Estimates, from a fitted model

# ML-estimated Debye characteristic temperature [K]; ML-estimated bulk modulus [GPa]; ML-estimated highest phonon frequency [cm-1]; ML-estimated thermal conductivity k [W/m·K]
Ni2Al11: 491 100 389 48
Ni3Ca2P: 381 100 316 31
CrLiAs2O7: 487 76 972 3.9
Ba0.98Sr0.02AgBi: 173 39 137 1.4
GaTiS2: 340 59 372 3.2
In2NaS2.8Se0.7: 206 30 343 1.3
NiB0.2Ge0.8: 352 160 489 24
NbGeS2: 318 80 417 14
Ga4Cr2Hf: 364 120 295 7.1
Fe2CsP2: 325 48 415 4.3
Rb0.14Sr0.86Fe2P2: 388 76 395 4.6
TiPt2V: 315 220 241 16
Cu4B2SbAs: 326 120 568 24
GaPr3: 170 42 138 7.6
LaScAs: 286 71 229 4.1
Na0.6Cs0.4Ga2: 231 33 244 6.9
CoLaAsSe: 289 78 251 4.8
ZrP3: 465 110 458 11
Li7CuN4: 617 64 855 4.9
CaPtP: 291 110 378 4.3
cubic Cr0.19Ni0.81 (Fm-3m, cubic): 476 200 273 30
MgSiPt5: 283 210 341 29
AlPdSr: 241 58 282 25
ErS2Sn: 226 62 293 21